Approximate values from a learned model for known or invented materials (not calculations)

At the ML-HSE06 level, amorphous Ga24S7Te49Se20 (remark: a learned potential made the glass) shows an estimated band gap (tail states excluded) of 1.5 eV.